Estimated by a model fitted to DFT

According to ML-estimated HSE, Be on Al's site next to Ge on Al's site in θ-Al2O3 [C2/m] has a binding energy E_b (> 0 is attractive) for Fermi level at the valence band maximum of -0.38 eV.
According to surrogate HSE, the vacancy–copper complex (V(Zr)–Cu(Zr)) in monoclinic ZrO₂ has a binding energy E_b (> 0 is attractive) for Fermi level at the conduction band minimum of -1.28 eV.
According to ML-predicted HSE, the beryllium–vacancy complex (Beᵢ–V(Ga)) in wurtzite GaN [P6₃mc] has a binding energy E_b (> 0 is attractive) for neutral pair from neutral constituents of 7.86 eV.
According to ML-HSE, a vacancy of O next to interstitial Na in monoclinic HfO2 [P21/c] has a binding energy E_b (> 0 is attractive) for neutral pair from neutral constituents of 1.35 eV.
At the ML-estimated HSE level, the oxygen–nitrogen complex (O(C)–N(C)) in diamond (C) shows a binding energy E_b (> 0 is attractive) for N(C)⁰ + O(C)¹⁻ ⇌ (N(C)–O(C))¹⁻ of 4.43 eV.
At the ML-predicted HSE level, the zinc–zinc complex (Znᵢ–Znᵢ) in zincite (ZnO) shows a binding energy E_b (> 0 is attractive) for Znᵢ²⁺ + Znᵢ²⁺ ⇌ (Znᵢ–Znᵢ)⁴⁺ of -1.61 eV.
According to surrogate HSE, a vanadium interstitial defect complexed with an oxygen interstitial in monoclinic Ga₂O₃ has a binding energy E_b (> 0 is attractive) for neutral pair from neutral constituents of 3.15 eV.
According to ML-estimated HSE, the gallium–barium complex (Ga(Si)–Ba(Si)) in alpha-quartz SiO₂ has a binding energy E_b (> 0 is attractive) for Fermi level at the conduction band minimum of -1.66 eV.